Machine-learning estimates, not calculations

Calculations on C2/m Ga4GeO8(20-1) on R-3m KNdTe2(0001) with ML-estimated r²SCAN+rVV10 yield a work per unit area to separate the interface into two free surfaces of 0.6 J/m^2.

Calculations on tetragonal MgSiAs2(001) covered by fcc Al(111) with ML-estimated r²SCAN+rVV10 (remark: this method failed a lab check: work of separation) yield a work per unit area to separate the interface into two free surfaces of 1.2 J/m^2.

With ML-estimated r²SCAN+rVV10, we obtain for Fm-3m PtSn2(110) on P21/m V2O5(001) (remark: this method failed a lab check: work of separation) a work per unit area to separate the interface into two free surfaces of 0.7 J/m^2.

Calculations on Pm-3m VTc(111) on R-3m PdCoO2(0001) with ML-estimated r²SCAN+rVV10 yield a work per unit area to separate the interface into two free surfaces of 5.3 J/m^2.

With ML-estimated r²SCAN+rVV10, we obtain for bcc W(100) covered by monoclinic Ir4Si5(10-1) a work per unit area to separate the interface into two free surfaces of 4.6 J/m^2.

With ML-estimated r²SCAN+rVV10, we obtain for tetragonal MgF2(101) covered by orthorhombic SrRuO3(100) (remark: this method failed a lab check: work of separation) a work per unit area to separate the interface into two free surfaces of 0.7 J/m^2.

With ML-estimated r²SCAN+rVV10, we obtain for rock salt-structured KCl(001) with a Cu(111) overlayer (remark: this method failed a lab check: a work of adhesion's change between two substrates) a reversible work per unit area to separate the interface into two free surfaces of 0.4 J/m^2.

With ML-estimated r²SCAN+rVV10, we obtain for rhombohedral AgInO2(01-12) covered by hexagonal Ru(0001) (remark: this method failed a lab check: work of separation) a work per unit area to separate the interface into two free surfaces of 1.9 J/m^2.